Predictions of a model fitted to DFT for known or invented materials:

ML-HSE06 run on BaCuScTe2Se in Cmcm, P on Te's site (remark: further charges may be stable) finished: transition level above valence band (0/-1) = 0.02 eV
ML-r2SCAN run on LuMnC₂ in P6₃/mmc, (20-21)-oriented surface finished: work function = 3.36 eV
ML-r2SCAN+rVV10 run on Gd₃InN in Pm-3m finished: formation energy = -1.11 eV per atom
ML-r2SCAN run on Th₃Mg₆Ta₆Sb₉N₈ in P2/m, (001)-oriented surface finished: work function = 4.36 eV
ML-HSE06 run on AgMgPO₄ in R-3 finished: electronic permittivity = 2.71
ML-r2SCAN run on CoAl deposited on CdTe (001) finished: interface energy = 1.28 J/m²
ML-r2SCAN run on KNb₁₃O₃₃ in C2/m, (31-1)-oriented surface finished: surface energy = 0.82 J/m²
ML-r2SCAN+rVV10 run on orthorhombic CaSnO₃ (100) covered by tetragonal V₃S (100) (remark: this method failed a lab check) finished: work of separation = 2.99 J/m²
ML-r2SCAN run on YRhSi in Pnma finished: predicted band gap = 0.00 eV
ML-r2SCAN run on Mg₃CrPd₄ in P-43m finished: predicted band gap = 0.00 eV
ML-r2SCAN+rVV10 run on a-Ta₀.₅₂Si₀.₂₇Y₀.₂₁Ox (remark: a learned potential made the glass) finished: density = 5.93 g/cm³
ML-r2SCAN with HSE06 band edges run on ScCo deposited on Ga₂AsP (001) (remark: this method failed a lab check) finished: electron barrier = 0.74 eV
ML-DD-RSH-CAM run on Ca₂SeS in Fmm2, Se on the Ca site (remark: further charges may be stable) finished: transition level above valence band (+1/0) = 1.02 eV
ML-r2SCAN+rVV10 run on In in R-3m, dilute solid solution of tin finished: heat of solution from its element = 0.42 eV
ML-r2SCAN run on film of IrPd on amorphous SiO₂ (remark: a learned potential made the glass) finished: unrelaxed work of separation = 0.36 J/m²
ML-HSE06 run on Ag(C₈H₆ON₄S)(PF₆) in Cm finished: electronic permittivity = 2.77